Calculated results with some random noise added

{"formula": "4H-SiC", "sg": "P63mc", "case": "1NN complex of an interstitial N atom with the P_C substitutional defect", "xc": "approximate HSE06", "remark": "N_i can rearrange into a lower defect", "binding energy (attraction positive) for P_C(+1) + N_i(-1) → P_C–N_i(0) [eV]": 0.4}
{"formula": "Hf0.5Zr0.5O2 in hafnia's polar orthorhombic form, with Hf and Zr in alternate (001) planes", "case": "F on O's site next to a vacancy of Hf", "xc": "approximate HSE06", "remark": "F_O–v_Hf can rearrange into a lower defect; v_Hf can rearrange into a lower defect", "binding energy of the pair in charge state -3 [eV]": 1.02}
{"formula": "monoclinic HfO2", "case": "nearest-neighbour pair of a single Sc atom replacing Hf and one H atom in an interstitial position", "xc": "approximate HSE06", "binding energy (positive if they attract) (Sc_Hf(-1) + H_i(-1) → Sc_Hf–H_i(-2)) [eV]": -0.41}
{"formula": "wurtzite GaN", "case": "1NN complex of interstitial H with C substituting for Ga", "xc": "approximate HSE06", "binding energy of the 0 complex [eV]": 2.62}